| Compound | Symmetry | Case | Functional | IP [eV] |
|---|---|---|---|---|
| VBiO4 | Pnma | (010) surface, from the bulk band edges | ML-r2SCAN+U | 7.77 |
| NaHgSO4 | Cmcm | (100) surface, from the bulk band edges | ML-hybrid DFT (HSE06) | 7.52 |
| CuLaSrN2 | No. 62 | (001)-oriented surface, from the bulk band edges | ML-DFT (r2SCAN) | 2.06 |
| Ba2Pt(YO3)2 | C2/m | (20-1) surface, from the bulk band edges | ML-hybrid DFT (HSE06) | 3.93 |
| MnK2O2 | No. 72 | (010)-oriented surface, from the bulk band edges | ML-r2SCAN+rVV10 | 1.89 |
| Pt4CaP6 | No. 148 | (21-34)-oriented surface, from the bulk band edges | ML-hybrid DFT (HSE06) | 4.93 |
| C20Li24N2O14K2 | P-1 | (010) surface, from the bulk band edges | ML-hybrid DFT (HSE06) | 5.08 |
| Sc2Ba3O8 | P-1 | (01-1) surface, from the bulk band edges | ML-r2SCAN+U | 4.28 |